Estimates for ideal, clean interfaces

## I4₁/a SrMoO₄(001) deposited on Fm-3m MgS(100)
ML-predicted r2SCAN+rVV10 results
work of separation (WoS): 0.96 J/m2

## Immm V₃B₄(001) deposited on I4₁/amd ScPO₄(110)
ML-predicted r2SCAN+rVV10 results
remark: this method failed a lab check: work of separation
work of separation (WoS): 1.48 J/m2

## Imma BaAg₂(112) deposited on Cmcm ScGe(111)
ML-predicted r2SCAN+rVV10 results
work of separation (WoS): 1.3 J/m2

## Pm-3m MgAu(100) deposited on Fm-3m BaTe(100)
ML-predicted r2SCAN+rVV10 results
remark: this method failed a lab check: work of separation
work of separation (WoS): 0.86 J/m2

## Fm-3m Yb(110) on Fm-3m NaI(110)
ML-predicted r2SCAN+rVV10 results
remark: this method failed a lab check: work of separation
work of separation (WoS): 0.45 J/m2

## Fm-3m Co₂MnSn(111) deposited on Fd-3m Bi₂Ru₂O₇(111)
ML-predicted r2SCAN+rVV10 results
work of separation (WoS): 3.11 J/m2

## Cmcm ScSi(010) on F-43m InP(111)A
ML-predicted r2SCAN+rVV10 results
remark: this method failed a lab check: work of separation
work of separation (WoS): 1.55 J/m2

## Fm-3m CdF₂(111) deposited on P-3m1 Tm₂O₂S(0001)
ML-predicted r2SCAN+rVV10 results
work of separation (WoS): 1.62 J/m2

## Pnma Pt₂Ge₃(001) deposited on P-3m1 Pr₂O₂Se(0001)
ML-predicted r2SCAN+rVV10 results
remark: this method failed a lab check: work of separation
work of separation (WoS): 1.05 J/m2

## Fm-3m Cu(111) deposited on P-42₁c Pd₄Se(001)
ML-predicted r2SCAN+rVV10 results
work of separation (WoS): 3.27 J/m2

## Fm-3m Al(111) on Imm2 Cu2SnTe3(010)
ML-predicted r2SCAN+rVV10 results
work of separation (WoS): 0.87 J/m2

## P6₃/mmc Ti₂InN(10-10) deposited on P6₃/mmc NbSe₂(0001)
ML-predicted r2SCAN+rVV10 results
work of separation (WoS): 1.38 J/m2